* Al$_2$WN$_4$ (Pc, #7), N self-interstitial: ML-HSE06 (remark: further charges may be stable) (0/-) CTL above the VBM 2.39 eV
* SnSe2 (P-3m1), Rh on Sn's site: ML-r²SCAN+rVV10 with HSE06 band edges (remark: further charges may be stable) (0/-) CTL above the VBM 0.76 eV
* Be2In8As8SeS (R3m), Be on In's site: ML-r²SCAN+rVV10 with HSE06 band edges (remark: further charges may be stable) (0/-) CTL above the VBM 0.04 eV
* AgAlSeS (Cc, #9), N-on-S substitution: ML-DD-RSH-CAM (remark: further charges may be stable) (0/-) CTL above the VBM 0.89 eV
* La$_2$SiO$_5$ (Cmc2$_1$, #36), missing O atom: ML-r²SCAN with HSE06 band edges (remark: further charges may be stable) (0/-) CTL above the VBM 5.54 eV
* CsHfCl$_5$ (Cmce, #64), Al-on-Hf substitution: ML-HSE06 (remark: further charges may be stable) (0/-) CTL above the VBM 1.44 eV
* Ba$_2$Y(CO$_3$)$_2$F$_3$ (Pbcn, #60), Zr-on-Y substitution: ML-DD-RSH-CAM (remark: further charges may be stable) (0/-) CTL above the VBM 8.41 eV
* LiSi$_2$N$_3$ (Cmc2$_1$, #36), Fe-on-Li substitution: ML-DD-RSH-CAM (remark: further charges may be stable) (0/-) CTL above the VBM 6.50 eV